Estimates for ideal, clean interfaces

Calculations on Li (110) bonded to WO$_{2}$ (100) (tugarinovite structure) with ML-estimated r2SCAN+rVV10 (remark: this method has passed no lab check, and failed one on pairs that react) yield a work of separation of 1.9 J/m².
Calculations on CrB-type TaB (010) on top of NaCl-type TbAs (100) with ML-estimated r2SCAN+rVV10 yield a work of separation of 2.7 J/m².
Calculations on face-centered cubic Au (111) on top of tetragonal AlGaAs$_{2}$ (112) [zincblende (110)] with ML-estimated r2SCAN+rVV10 (remark: this method failed a lab check: work of separation) yield a work of separation of 1.2 J/m².
With ML-estimated r2SCAN+rVV10, we obtain for body-centered cubic Na (110) on top of tetragonal Nb$_{3}$Si$_{2}$ (100) a work of separation of 1.3 J/m².
Calculations on cubic GaP (111)B on top of trigonal CaMg$_{2}$As$_{2}$ (0001) with ML-estimated r2SCAN+rVV10 yield a work of separation of 1.4 J/m².
Calculations on monoclinic Cu$_{2}$GeSe$_{3}$ (010) on top of cubic K$_{2}$Se (110) with ML-estimated r2SCAN+rVV10 yield a work of separation of 0.7 J/m².
Calculations on cubic YMg (100) on top of calcium ferrite-type SrIn$_{2}$O$_{4}$ (001) with ML-estimated r2SCAN+rVV10 (remark: this method failed a lab check: work of separation) yield a work of separation of 2.6 J/m².
With ML-estimated r2SCAN+rVV10, we obtain for hexagonal NbN (10$\bar{1}$0) on top of hexagonal Sr (10$\bar{1}$1) a work of separation of 2.1 J/m².
Calculations on trigonal Ti$_{2}$O (01$\bar{1}$1) on top of cubic Ti$_{2}$C (111) with ML-estimated r2SCAN+rVV10 yield a work of separation of 4.3 J/m².
With ML-estimated r2SCAN+rVV10, we obtain for TaN (10$\bar{1}$1) (P$\bar{6}$m2) on top of body-centered cubic Nb (110) a work of separation of 4.5 J/m².
With ML-estimated r2SCAN+rVV10, we obtain for rutile-type RuO$_{2}$ (100) on top of orthorhombic ZnAs (010) (remark: this method failed a lab check: work of separation) a work of separation of 1.5 J/m².
With ML-estimated r2SCAN+rVV10, we obtain for orthorhombic VB (001) on top of CaCu5-type ThIr$_{5}$ (11$\bar{2}$1) a work of separation of 5.5 J/m².
With ML-estimated r2SCAN+rVV10, we obtain for tetragonal Hf$_{2}$Si (101) on top of orthorhombic ZrSi (111) a work of separation of 4.1 J/m².
With ML-estimated r2SCAN+rVV10, we obtain for orthorhombic YGe (010) on top of orthorhombic NiSi (011) a work of separation of 2.4 J/m².
With ML-estimated r2SCAN+rVV10, we obtain for cubic CsH (110) on top of orthorhombic Ca$_{2}$Sn (100) a work of separation of 0.7 J/m².
With ML-estimated r2SCAN+rVV10, we obtain for Pm-3m LaB6(111) on P6/mmm CoSn(0001) a work of separation of 2.7 J/m².
With ML-estimated r2SCAN+rVV10, we obtain for a P6_3/mmc BaNiO3(11-20)/P2/c MgWO4(010) junction a work of separation of 1.2 J/m².
With ML-estimated r2SCAN+rVV10, we obtain for orthorhombic Si$_{2}$CN$_{4}$ (100) on top of trigonal GaAsO$_{4}$ (01$\bar{1}$2) a work of separation of 2.4 J/m².
With ML-estimated r2SCAN+rVV10, we obtain for a P4/nmm NdOCl(001)/R-3m LiCoO2(10-14) junction a work of separation of 0.5 J/m².
With ML-estimated r2SCAN+rVV10, we obtain for hexagonal NiSb (0001) on top of cubic SiC$_{2}$N$_{4}$ (110) (remark: this method failed a lab check: work of separation) a work of separation of 0.6 J/m².
Calculations on body-centered cubic W (110) on top of tetragonal TaTe$_{4}$ (100) with ML-estimated r2SCAN+rVV10 yield a work of separation of 1.8 J/m².
Calculations on I4/m Ti5Te4(100) on Im-3m Mo(110) with ML-estimated r2SCAN+rVV10 yield a work of separation of 1.7 J/m².
With ML-estimated r2SCAN+rVV10, we obtain for rhombohedral Ni$_{3}$S$_{2}$ (10$\bar{1}$1) on top of tetragonal TiGa$_{3}$ (112) a work of separation of 1.7 J/m².
With ML-estimated r2SCAN+rVV10, we obtain for cubic Ba$_{3}$SnO (100) on top of tetragonal ZrS (001) a work of separation of 1 J/m².